Values estimated by a neural network for possibly hypothetical materials (not first-principles results):

According to ML-r²SCAN and r²SCAN+rVV10, Sb3AsTe6 in Pmc2_1, no. 26 has an electronic dielectric constant of 26.0.
According to ML-r²SCAN and r²SCAN+rVV10, Ga2SiTe in I-42d, no. 122 has an electronic dielectric constant of 12.2.
According to ML-r²SCAN and PBEsol, LiLaSe2 in P-6m2 has an electronic dielectric constant of 6.60.
At the ML-HSE06 hybrid DFT level, Ra2GaSbO6 in Fm-3m, no. 225 shows an electronic dielectric constant of 4.35.
According to ML-HSE06 hybrid DFT, BaYOF3 in P2_1/c, no. 14 has an electronic dielectric constant of 2.67.
At the ML-HSE06 hybrid DFT level, high-temperature Y(BH4)3 shows an electronic dielectric constant of 2.70.
According to ML-HSE06 hybrid DFT, TbNiBi in F-43m has an electronic dielectric constant of 17.7.
At the ML-HSE06 hybrid DFT level, Tl2PbNpS4 in P2/m shows an electronic dielectric constant of 8.1.
According to ML-r²SCAN+U and HSE06, Fe(CrO4)F in C2/c, no. 15 has an electronic dielectric constant of 4.11.
According to ML-r²SCAN+U, Mn3Ga2PbF14 in C2/m, no. 12 has an electronic dielectric constant of 2.43.
At the ML-r2SCAN meta-GGA level, RbNd2CuS4 in Cmcm, no. 63 shows an electronic dielectric constant of 5.92.
At the ML-r2SCAN meta-GGA level, ordered Mg0.75Zn0.25O in P4/mmm, no. 123 shows an electronic dielectric constant of 3.44.
At the ML-r2SCAN meta-GGA level, Na5Y4Ge4O16F in I-4, no. 82 shows an electronic dielectric constant of 3.12.
According to ML-r²SCAN+U and HSE06, Sr3Ti2MoO9 in C2/m, no. 12 has an electronic dielectric constant of 5.73.
According to ML-r2SCAN meta-GGA, LaAcO2Se in I4mm, no. 107 has an electronic dielectric constant of 5.32.
At the ML-r2SCAN meta-GGA level, Tl2AgNbS4 in Fddd, no. 70 shows a high-frequency dielectric constant ε_∞ (r2SCAN) of 6.30.